Surrogate-model predictions

P2/c ZnWO$_{4}$ (110)/P6$_{3}$/mmc ScAl$_{3}$C$_{3}$ (0001) / surrogate r²SCAN+rVV10 / interface separation energy 2.9 J/m²
P2/c MgWO4(110) on Pnma LaScO3(001) / surrogate r²SCAN+rVV10 / interface separation energy 1.3 J/m²
Fm-3m PtIn$_{2}$ (111)/P3$_{1}$21 Se (10-10) / surrogate r²SCAN+rVV10 (remark: this method failed a lab check: work of separation) / interface separation energy 0.8 J/m²
P4/mmm TiAl (110)/Fdd2 Au$_{2}$O$_{3}$ (110) / surrogate r²SCAN+rVV10 (remark: this method failed a lab check: work of separation) / interface separation energy 8 J/m²
Fm-3m Pt(100) on Pbam Bi2Al4O9(001) / surrogate r²SCAN+rVV10 (remark: this method failed a lab check: work of separation) / interface separation energy 1 J/m²
I4/mmm Pt$_{2}$Si (101)/Im-3m Ta (110) / surrogate r²SCAN+rVV10 / interface separation energy 4.1 J/m²
Pnma Ir$_{3}$Si$_{4}$ (100)/P6$_{3}$/mmc Cd (0001) / surrogate r²SCAN+rVV10 / interface separation energy 1.8 J/m²
I4/mmm Pt2Si(101) on Fm-3m Ca(110) / surrogate r²SCAN+rVV10 / interface separation energy 2.9 J/m²
P6/mmm SrAg$_{5}$ (0001)/P4/mcc NbTe$_{4}$ (100) / surrogate r²SCAN+rVV10 / interface separation energy 1.2 J/m²
Pm-3m Ti3AlC(100) on I4/mcm Ta2Si(101) / surrogate r²SCAN+rVV10 / interface separation energy 4.2 J/m²
P6$_{3}$/mmc Cd (0001)/Pm-3m Sc$_{3}$InN (100) / surrogate r²SCAN+rVV10 / interface separation energy 1.6 J/m²
C2/m TaSb$_{2}$ (001)/Fm-3m Pt (111) / surrogate r²SCAN+rVV10 / interface separation energy 4.4 J/m²
Fddd TiSi2(010) on R3m NiS(11-20) / surrogate r²SCAN+rVV10 / interface separation energy 2.3 J/m²
Pm-3m TbMg(100) on Pmmn Ag3Sn(001) / surrogate r²SCAN+rVV10 / interface separation energy 2.5 J/m²
P6$_{3}$/mmc MnBi (10-10)/P4/nmm BaHfN$_{2}$ (001) / surrogate r²SCAN+rVV10 (remark: this method failed a lab check: work of separation) / interface separation energy 0.6 J/m²
I-42d CdSiAs$_{2}$ (101)/Pca2$_{1}$ PtGeSe (010) / surrogate r²SCAN+rVV10 / interface separation energy 0.5 J/m²
I41md NbAs(103) on Fm-3m Cu(100) / surrogate r²SCAN+rVV10 / interface separation energy 2.4 J/m²
Pnma Ru$_{4}$Si$_{3}$ (001)/Pna2$_{1}$ ZnGeN$_{2}$ (010) / surrogate r²SCAN+rVV10 (remark: this method failed a lab check: work of separation) / interface separation energy 2.7 J/m²
Pm-3m HoRh (110)/Fm-3m CoSi$_{2}$ (111) / surrogate r²SCAN+rVV10 / interface separation energy 3.4 J/m²
Fm-3m ErSb(100) on P-6m2 WC(10-10) / surrogate r²SCAN+rVV10 / interface separation energy 2.1 J/m²
Pnma Ni$_{2}$Ge (001)/I-42d CuGaS$_{2}$ (101) / surrogate r²SCAN+rVV10 (remark: this method failed a lab check: work of separation) / interface separation energy 1.9 J/m²
P6/mmm CoSn (0001)/Pm-3m Ti$_{3}$AlC (111) / surrogate r²SCAN+rVV10 / interface separation energy 4.6 J/m²
P6$_{3}$/mmc CuScO$_{2}$ (11-20)/Fd-3m Si (100) / surrogate r²SCAN+rVV10 / interface separation energy 1.9 J/m²
R-3m RbHoSe$_{2}$ (10-11)/R-3m Sr$_{2}$NI (10-11) / surrogate r²SCAN+rVV10 / interface separation energy 0.8 J/m²